In (No. 139), single manganese impurity atom
functional: ML-DFT-r2SCAN
impurity solution energy relative to its pure element: 0.41 eV

cobalt disilicide (110)/monolayer WSSe (Se side down) contact
functional: ML-r2SCAN+rVV10 with HSE06 band edges
remark: this method failed a lab check
Schottky barrier height for electrons: 1.10 eV